Surrogate-model predictions

surrogate r2SCAN+rVV10 predicts that Fm-3m NiSi2(111) on F-43m DyNiSb(100) (remark: this method failed a lab check: work of separation) has a work of separation of 2.2 J/m².
surrogate r2SCAN+rVV10 predicts that Ccce AuSn4(010) on Im-3m W(110) has a work of separation of 2.8 J/m².
surrogate r2SCAN+rVV10 predicts that P63/mmc TaS2(0001) on Pnma LaScO3(001) (remark: this method failed a lab check: work of separation) has a work of separation of 0.7 J/m².
surrogate r2SCAN+rVV10 gives LiTaO$_3$ (11-20) (R3c) on a CaHCl (001) (P4/nmm) substrate a work of separation of 0.4 J/m².
surrogate r2SCAN+rVV10 gives Co (10-10) (P6$_3$/mmc) on a NbTe$_4$ (111) (P4/mcc) substrate a work of separation of 1.9 J/m².
surrogate r2SCAN+rVV10 predicts that CaWO$_4$ (001) covered by Ru (0001) (remark: this method failed a lab check: a work of adhesion's change between two substrates) has a work of separation of 0.9 J/m².
surrogate r2SCAN+rVV10 predicts that TiN (100) (Fm-3m) on a ThOS (001) (P4/nmm) substrate (remark: this method failed a lab check: work of separation) has a work of separation of 0.8 J/m².
surrogate r2SCAN+rVV10 predicts that SrTl (100) (Pm-3m) on a SiC (110) (F-43m) substrate (remark: this method failed a lab check: work of separation) has a work of separation of 1.8 J/m².
surrogate r2SCAN+rVV10 gives HfIr$_3$ (100) (Pm-3m) on an Al$_5$C$_3$N (0001) (P6$_3$/mmc) substrate (remark: this method failed a lab check: work of separation) a work of separation of 3.3 J/m².
surrogate r2SCAN+rVV10 predicts that Al (110) (Fm-3m) on a PtGe (001) (Pnma) substrate has a work of separation of 2.2 J/m².
surrogate r2SCAN+rVV10 predicts that WN (0001) (P-6m2) on a CuS (0001) (P6$_3$/mmc) substrate has a work of separation of 3.2 J/m².
surrogate r2SCAN+rVV10 predicts that Pnma Ca2GeO4(100) on R-3 MgTiO3(01-12) has a work of separation of 0.8 J/m².
surrogate r2SCAN+rVV10 predicts that ZrN (110) covered by CuAu (101) (remark: this method has passed no lab check, and failed one on pairs that react) has a work of separation of 2.8 J/m².
surrogate r2SCAN+rVV10 gives P6/mmm BaAg5(0001) on Pmmn Ag3Sn(100) a work of separation of 1.8 J/m².
surrogate r2SCAN+rVV10 predicts that Nb$_5$Se$_4$ (110) (I4/m) on a TmTl (111) (Pm-3m) substrate has a work of separation of 1.5 J/m².
surrogate r2SCAN+rVV10 predicts that TaP (001) (I4$_1$md) on a Hf$_2$Si (101) (I4/mcm) substrate has a work of separation of 4.7 J/m².